Surrogate-model predictions

HfO2 (Pca21), Ta on Hf's site next to interstitial Fe | surrogate HSE06 hybrid DFT (remark: shallow levels aren't counted) | transition level above valence band (-4/-5) 5.64 eV
A-La₂O₃, arsenic–rhenium complex (As_{O}–Re_{La}) | ML-predicted HSE06 hybrid DFT (remark: shallow levels aren't counted) | transition level below conduction band (+8/+7) 4.22 eV
β-Ga₂O₃ (C2/m), aluminum–selenium complex (Al_{Ga}–Se_{O}) | ML-HSE06 hybrid DFT | binding energy (positive if they attract) (Al_Ga(0) + Se_O(0) → Al_Ga–Se_O(0)) -0.14 eV
diamond cubic Si (Fd-3m), H on Si's site next to a vacancy of Si | surrogate HSE06 hybrid DFT (remark: shallow levels aren't counted) | transition level above valence band (+1/0) 0.21 eV
zinc blende GaSb, palladium diffusing interstitially, charge state 0 | ML-predicted HSE06 hybrid DFT | migration barrier 0.32 eV
zinc blende AlAs (F4̄3m), defect pair of oxygen on the arsenic site and interstitial vanadium | ML-estimated HSE06 hybrid DFT | binding energy (positive if they attract) (O_As(-1) + vanadium_i(0) → O_As–vanadium_i(-1)) 1.18 eV
bixbyite In₂O₃ (Ia3̄), arsenic–chlorine complex (As_{O}–Clᵢ) | surrogate HSE06 hybrid DFT | binding energy (positive if they attract) (As_O(-1) + Cl_i(+1) → As_O–Cl_i(0)) 0.77 eV
β-Si₃N₄, silver–magnesium complex (Ag_{Si}–Mg_{Si}) | surrogate HSE06 hybrid DFT | binding energy (positive if they attract) (between neutral defects) 1.19 eV
SiC (F-43m), Ca migration by the vacancy mechanism, 3C, on C's site, paired with a vacancy of C, charge +2 | estimated HSE06 hybrid DFT | migration barrier 5.4 eV
Al2O3 (C2/m), As migration by the interstitial mechanism, θ-phase, charge +5 | ML-HSE06 hybrid DFT | migration barrier 2.15 eV
monoclinic ordered Hf₀.₅Zr₀.₅O₂ (Pc), beryllium–calcium complex (Be_{Zr}–Ca_{Zr}), an ordered alloy | ML-HSE06 hybrid DFT | binding energy (positive if they attract) (Fermi level at the conduction band's bottom) -0.26 eV
zinc blende GaAs, tellurium diffusing interstitially, charge state 0 | estimated r2SCAN meta-GGA | migration barrier 0.92 eV
wurtzite AlN, silver–germanium complex (Ag_{Al}–Ge_{Al}) | ML-predicted HSE06 hybrid DFT (remark: shallow levels aren't counted) | transition level above valence band (+1/0) 0.72 eV
anatase (TiO₂), calcium–lithium complex (Ca_{Ti}–Li_{Ti}) | surrogate HSE06 hybrid DFT (remark: shallow levels aren't counted) | transition level above valence band (-3/-5) 1.95 eV
wurtzite ZnO (P6₃mc), germanium–molybdenum complex (Ge_{Zn}–Mo_{Zn}) | surrogate HSE06 hybrid DFT (remark: shallow levels aren't counted) | transition level above valence band (+3/+2) 1.66 eV
cubic C (Fd3̄m), phosphorus–ruthenium complex (P_{C}–Ru_{C}) | ML-HSE06 hybrid DFT | binding energy (positive if they attract) (between neutral defects) 1.73 eV
α-quartz SiO₂ (P3₂21), copper–sodium complex (Cu_{Si}–Naᵢ) | ML-HSE06 hybrid DFT | binding energy (positive if they attract) (Cu_Si(-3) + Na_i(+1) → Cu_Si–Na_i(-2)) 3.39 eV
baddeleyite (ZrO₂), selenium–lithium complex (Se_{O}–Liᵢ) | ML-HSE06 hybrid DFT | binding energy (positive if they attract) (Se_O(0) + Li_i(-1) → Se_O–Li_i(-1)) 0.44 eV
α-GaN, scandium–nitrogen complex (Sc_{Ga}–Nᵢ) | estimated HSE06 hybrid DFT | binding energy (positive if they attract) (Sc_Ga(0) + N_i(0) → Sc_Ga–N_i(0)) 0.52 eV
zinc-blende ZnS (F-43m), Al on Zn's site next to interstitial vanadium (V, which isn't a vacancy) | ML-predicted HSE06 hybrid DFT | binding energy (positive if they attract) (Al_Zn(+1) + vanadium_i(-1) → Al_Zn–vanadium_i(0)) 0.78 eV
orthorhombic Si₂N₂O, iron diffusing interstitially, charge state +3 | ML-HSE06 hybrid DFT | migration barrier 0.74 eV
2H-MoS₂, niobium–fluorine complex (Nb_{Mo}–Fᵢ) | estimated HSE06 hybrid DFT | binding energy (positive if they attract) (Nb_Mo(-1) + F_i(-1) → Nb_Mo–F_i(-2)) -0.34 eV
2H-WS₂, barium–carbon complex (Ba_{W}–C_{W}) | estimated HSE06 hybrid DFT | binding energy (positive if they attract) (Ba_W(-1) + C_W(0) → Ba_W–C_W(-1)) 1.85 eV
2H-WSe2 (P63/mmc), Zn on W's site next to interstitial K | ML-HSE06 hybrid DFT (remark: shallow levels aren't counted) | transition level above valence band (-1/-2) 0.89 eV